Output of a DFT surrogate for possibly hypothetical materials (not calculations).

With ML-DD-RSH-CAM, we obtain for the P self-interstitial in ZnP₂O₆ in Pbcn (remark: further charges may be stable) a transition level ε(0/-) measured from the VBM of 6.80 eV. Calculations on a film of Ni(001) on B-terminated aluminium diboride-structured NbB₂(0001) with ML-r2SCAN+rVV10 (remark: this method failed a lab check) yield a work of separation W_sep of 4.88 J/m^2. With ML-r2SCAN+rVV10, we obtain for a (001)-oriented surface of ordered ZnSe₀.₅S₀.₅ in P4̄2c (from the bulk band edges) an ionization energy of 5.71 eV. With an ML model of the study of a defect (r2SCAN+rVV10, against HSE06's band edges), we obtain for interstitial O in Zr2Pt2SnGe in Pm (remark: further charges may be stable) a defect formation energy at mid-gap under the most favorable growth conditions of 2.87 eV. With an ML model of a dielectric-dependent hybrid+SOC, we obtain for the interface of β-(Al₀.₆₂₅Ga₀.₃₇₅)₂O₃ with β-(Al₀.₇₅Ga₀.₂₅)₂O₃ on a (001) β-Al₁.₅In₀.₂₅Ga₀.₂₅O₃ substrate (remark: this method failed a lab check) a conduction band offset of β-Al₁.₅Ga₀.₅O₃ with respect to β-Al₁.₂₅Ga₀.₇₅O₃ of 0.18 eV. Calculations on a film of BeAl₂O₄(100) (Pnma) on MoTe₂(0001) (P6₃/mmc) with ML-r2SCAN+rVV10 with HSE06 band edges yield a valence band offset of BeAl₂O₄ with respect to MoTe₂ of -1.58 eV. With ML-r²SCAN, we obtain for a (101̄1)-oriented surface of CeB₂C in R3̄m a vacuum work function of 2.82 eV. With ML-r2SCAN+rVV10 with HSE06 band edges, we obtain for a film of Au(001) on orthorhombic perovskite-structured LaGaO₃(100) a barrier height ΦBn of 2.49 eV.